Rough figures, taken from calculations and perturbed at random

According to approximate HSE06 hybrid DFT, a Hf dopant on an Al site neighboring a native O interstitial in corundum (aluminium oxide) (remark: the host may rearrange around Hf_Al–O_i(-2)) has a binding energy Eb for Hf_Al[0] + O_i[2-] → (Hf_Al-O_i)[2-] (positive if bound) of 1.63 eV.
At the approximate HSE06 hybrid DFT level, an Al dopant on a La site neighboring a native O interstitial in A-type lanthanum(III) oxide shows a binding energy Eb for Al_La[0] + O_i[0] → (Al_La-O_i)[0] (positive if bound) of 0.17 eV.
According to approximate HSE06 hybrid DFT, Pt diffusing interstitially in zinc-blende indium monophosphide in F-43m (charge state 0) has a 3D migration energy barrier Em of 0.45 eV.
At the approximate HSE06 hybrid DFT level, Zn on Al's site next to Zn on Al's site in wurtzite AlN in P63mc shows a binding energy Eb for Zn_Al[0] + Zn_Al[0] → (Zn_Al-Zn_Al)[0] (positive if bound) of -0.04 eV.
According to approximate HSE06 hybrid DFT, a Lu dopant on a Hf site neighboring a W dopant on a Hf site in baddeleyite-type hafnium dioxide has a binding energy Eb for neutral pair from neutral constituents (positive if bound) of 3.1 eV.
At the approximate HSE06 hybrid DFT level, a C dopant on an O site neighboring a Mg dopant on a Zr site in monoclinic zirconium oxide shows a binding energy Eb for C_O[2-] + Mg_Zr[2-] → (C_O-Mg_Zr)[4-] (positive if bound) of -1.02 eV.
At the approximate r2SCAN meta-GGA level, Pd migration by the interstitial mechanism in Y2O3 in Ia-3 (bixbyite, charge +2, unpaired electrons: 2) (remark: If the spin changes on the way, to 0 unpaired electrons, the barrier in r2SCAN could be as low as 1.27 eV; If the spin changes on the way, to 0 unpaired electrons, the barrier in HSE06 could be as low as 1.28 eV) shows a 3D migration energy barrier Em of 1.47 eV.
According to approximate HSE06 hybrid DFT, Al on Si's site next to S on Si's site in diamond cubic Si in Fd-3m (remark: at or just beyond a band edge in HSE06) has a (0/-) thermodynamic transition level above the valence band edge of 1.31 eV.